Please note that all values here are machine-learned estimates of the indicated method's results, not actual calculations or measurements. Some random noise has been added.

The ML-predicted DFT (r2SCAN) number for the relaxed adhesion energy (work per area to split the interface, minimized over which surface keeps the impurity) of the Tl(0001)/MoSi2(001) (molybdenum disilicide structure) interface after the addition of F at a dose of 1.3e15 cm^-2 (remark: not checked against measurements) is 0.1 J/m^2.
[ML-predicted DFT (r2SCAN)] The interface segregation energy (lowest-energy interface site minus semiconductor bulk site) for an interstitial Pd atom at the interface that Ge(110) forms with TaSi2 (remark: an idealized interface) is about -1.80 eV.
The interfacial dopant segregation energy that ML-predicted DFT (r2SCAN) assigns to an interface between PdSi and Ge(111) containing a single Sb atom replacing Ge (remark: an idealized interface) is about -1.1 eV.
The ML-predicted hybrid DFT (HSE06) data give the complex binding energy for neutral pair from neutral constituents (positive means attraction) for the Zn-Co pair (Zn_Si–Co_Si) in diamond cubic Si (Fd-3m, cubic) as 0.5 eV.
Here the pairing energy (positive if bound) for neutral defects for Br on O's site next to Sb on O's site in α-quartz SiO2 (P3221) is given by ML-predicted hybrid DFT (HSE06) as about 3.39 eV.
The ML-predicted hybrid DFT (HSE06) functional places the Eb (neutral defects, positive = bound) for Cl on Ge's site next to Cu on Ge's site in diamond-cubic Ge (Fd-3m) at about 1.6 eV.
Turning to an interface holding B at a coverage of 0.58 ML between Li(110) and ZnO(10-10) (wurtzite structure) (remark: this method failed a lab check: a work of adhesion's change between two substrates), the ML-predicted r2SCAN+rVV10 relaxed separation work (lower of the values for leaving the impurity on the film or on the substrate) amounts to 1.52 J/m^2.
For one Ta atom in an interstitial position attached to a single MgV defect in diamond-cubic germanium, we find the ML-predicted hybrid DFT (HSE06) neutral-interstitial binding energy to be 2.6 eV.
The E_b for neutral defects (energy cost of separating the pair) for Sn at a substitutional site neighboring Cu at a substitutional site (Sn_Si–Cu_Si) in elemental silicon (Si), according to ML-predicted hybrid DFT (HSE06), is 0.5 eV.
ML-predicted DFT (r2SCAN) | H at an interstitial site at the interface of C49-TiSi2 (C49) on Ge(100) (remark: an idealized interface) | segregation energy per atom (most stable interface position minus a position inside the semiconductor) | about -1.30 eV
When a fluorine-on-oxygen substitution complexed with a selenium-on-oxygen substitution in C-type scandium sesquioxide is treated with ML-predicted hybrid DFT (HSE06), the complex binding energy (isolated defects minus complex) for neutral defects is about 0.14 eV.
